Surrogate-model predictions

LaSb (100) grown on LaMg$_3$ (111) by estimated r2SCAN+rVV10 → work of separation 1.2 J m⁻²
Mo$_2$C (101) grown on Rb$_2$HgO$_2$ (110) by estimated r2SCAN+rVV10 (remark: this method failed a lab check: work of separation) → work of separation 1.9 J m⁻²
CoSn (10$\bar{1}$0) grown on NbB$_2$ (0001) by estimated r2SCAN+rVV10 → work of separation 4.5 J m⁻²
Al (100) grown on ilmenite-type CaSnO$_3$ (0001) by estimated r2SCAN+rVV10 (remark: this method failed a lab check: work of separation) → work of separation 0.5 J m⁻²
monoclinic MoO$_2$ (100) grown on V (110) by estimated r2SCAN+rVV10 → work of separation 4.1 J m⁻²
Cu$_{15}$Si$_4$ (110) grown on Na$_2$Se (110) by estimated r2SCAN+rVV10 (remark: this method failed a lab check: work of separation) → work of separation 1.3 J m⁻²
F-43m GaSb(110) on Ama2 Sr2GeSe4(100) by estimated r2SCAN+rVV10 → work of separation 0.4 J m⁻²
CuPd (110)/ZrC (110) interface by estimated r2SCAN+rVV10 (remark: this method has passed no lab check, and failed one on pairs that react) → work of separation 3.9 J m⁻²
Zr (0001)/CaZrO$_3$ (001) interface by estimated r2SCAN+rVV10 (remark: this method failed a lab check: a work of adhesion's change between two substrates) → work of separation 2.2 J m⁻²
Ba$_2$NF (10$\bar{1}$4) grown on Li$_2$Te (111) by estimated r2SCAN+rVV10 → work of separation 0.7 J m⁻²
TiSe$_2$ (0001) grown on Ir (100) by estimated r2SCAN+rVV10 → work of separation 1.8 J m⁻²
LaTe (100) grown on Ni$_5$Ge$_3$ (110) by estimated r2SCAN+rVV10 → work of separation 1.9 J m⁻²